{"formula": "CuPd(110)/HfSi(111)", "xc": "ML-r2SCAN+rVV10", "remark": "this method failed a lab check", "interfacial work of adhesion (bounded above by 2γ of the metal) [J m⁻²]": 3.59}
{"formula": "Ba(110)/ReB₂(101̄0)", "xc": "ML-r2SCAN+rVV10", "remark": "this method failed a lab check", "interfacial work of adhesion (bounded above by 2γ of the metal) [J m⁻²]": 0.79}
{"formula": "Pb(001)/VB(101)", "xc": "ML-r2SCAN+rVV10", "remark": "this method failed a lab check", "interfacial work of adhesion (bounded above by 2γ of the metal) [J m⁻²]": 0.93}
{"formula": "Al₃Sc(111)/LiYF₄(112)", "xc": "ML-r2SCAN+rVV10", "remark": "this method failed a lab check", "interfacial work of adhesion (bounded above by 2γ of the metal) [J m⁻²]": 0.51}
{"formula": "CuPd(110)/Ta-ended Ta₂N(101̄1)", "xc": "ML-r2SCAN+rVV10", "remark": "this method failed a lab check", "interfacial work of adhesion (bounded above by 2γ of the metal) [J m⁻²]": 3.87}
{"formula": "Sb(0001)/Mo₂C(111)", "xc": "ML-r2SCAN+rVV10", "remark": "this method failed a lab check", "interfacial work of adhesion (bounded above by 2γ of the metal) [J m⁻²]": 0.61}
{"formula": "Sb(0001)/Ni₂Si(210)", "xc": "ML-r2SCAN+rVV10", "remark": "this method failed a lab check", "interfacial work of adhesion (bounded above by 2γ of the metal) [J m⁻²]": 0.60}
{"formula": "Ni(001) on CaZrO3(001) (orthorhombic perovskite structure)", "xc": "ML-r2SCAN+rVV10", "remark": "this method failed a lab check", "interfacial work of adhesion (bounded above by 2γ of the metal) [J m⁻²]": 1.77}